Machine-learning estimates for materials that may not exist

ML-r2SCAN run on AlBeLiO₃ [R3m, no. 160] finished: electron effective mass = 0.52 m_e
ML-r²SCAN+rVV10 run on non-crystalline Ge-Si-Zr-B-O-N (cation ratio Ge:Si:Zr:B = 55:32:9:4, N/(N+O) = 0.16) (remark: a learned potential made the glass) finished: formation energy = -2.02 eV/atom
ML-r2SCAN run on non-crystalline molybdenum-nitrogen (90 at.% Mo and 10 at.% N) (remark: a learned potential made the glass) finished: formation energy = 0.20 eV/atom
ML-r2SCAN run on ZnIr₃Y₂Si₄ [P-4m2, no. 115] finished: plasma frequency = 4.45 eV